amorphous Se23Ta19Te58 by ML-r²SCAN with HSE06's shift (remark: a learned potential made the glass; this method failed a lab check) -> estimated E_Tauc 0.99 eV
amorphous B81Ag14Sr5 oxide by ML-r²SCAN with HSE06's shift (remark: a learned potential made the glass; this method failed a lab check) -> estimated E_Tauc 5.67 eV
amorphous Si0.83B0.17OxNy (N/(N+O) = 0.73) by ML-r²SCAN with HSE06's shift (remark: a learned potential made the glass; this method failed a lab check) -> estimated E_Tauc 4.66 eV
amorphous Ge0.73Zr0.27O2 by ML-r²SCAN with HSE06's shift (remark: a learned potential made the glass; this method failed a lab check) -> estimated E_Tauc 5.06 eV
amorphous As45Se17Ta18Te20 by ML-r²SCAN with HSE06's shift (remark: a learned potential made the glass; this method failed a lab check) -> estimated E_Tauc 1.17 eV
amorphous Si0.61B0.31Li0.08O1.725 by ML-r²SCAN with HSE06's shift (remark: a learned potential made the glass; this method failed a lab check) -> estimated E_Tauc 7.88 eV
amorphous Ta0.79Al0.16Ti0.05O2.315 by ML-r²SCAN with HSE06's shift (remark: a learned potential made the glass; this method failed a lab check) -> estimated E_Tauc 4.64 eV
amorphous Si0.7La0.2P0.1OxNy (N/(N+O) = 0.45) by ML-r²SCAN with HSE06's shift (remark: a learned potential made the glass; this method failed a lab check) -> estimated E_Tauc 4.83 eV